# Surrogate-model predictions for known or invented materials

ML-r2SCAN predicts that the (10-1) surface of Mg4TiN4 [P-1] (from the bulk band edges) has an IP of 4.35 eV.

ML-r2SCANh predicts that PrNdW₂N₆ [P2₁/m, #11] (remark: without LO-TO splitting) has a top zone-centre optical mode of 1034 cm-1.